Surrogate-model predictions

1. monoclinic HfO2, Na_i defect in the first coordination shell of an interstitial Cu atom: ML-HSE06 binding energy, neutral complex from neutral partners 1.43 eV
2. SiC in F-43m, Nb_i(+5), 3C: ML-estimated r2SCAN activation energy for migration 3.44 eV
3. α-Al2O3, P substituting for Al next to a P atom occupying an O site: ML-predicted HSE06 binding energy associated with P_Al(-2) + P_O(-1) → P_Al–P_O(-3) 0.93 eV
4. diamond cubic Si, Bi_Si-Cu_i complex: surrogate HSE06 binding energy for E_F pinned at the conduction band's bottom 0.31 eV